Properties predicted by machine learning for materials that may not exist (not simulated directly):

crystal, space group, theory, remark, result
Ti8NbZr3, P4_12_12, ML-DFT-r2SCAN, -, longitudinal wave speed c_L 5.3 km s⁻¹
Bi2PbCaRb2, Ibam, ML-r2SCAN+rVV10, -, energy offset of the second conduction band from the first 0.2 eV
Ag2Cl3, C2/c, ML-DFT-r2SCAN, -, transverse sound velocity 1.3 km s⁻¹
Li3BSiO5, Pna2_1, ML-DFT-r2SCAN, -, maximum shear piezoelectric coefficient d 7 pC/N
RuNa4O4, P-1, ML-DFT-HSE06, -, R (below E_g) 0.08
Rh2AgZnV4, Ima2, ML-DFT-r2SCAN, "probably metallic, and in good metals electrons carry most of the heat", minimum phonon thermal conductivity 1.0 W m⁻¹ K⁻¹
La4CaSe5, I4/m, ML-r2SCAN+rVV10, -, C13 30 GPa
WMoNiCaO8, P-1, ML-DFT-r2SCAN, -, bulk modulus divided by modulus of rigidity 2.0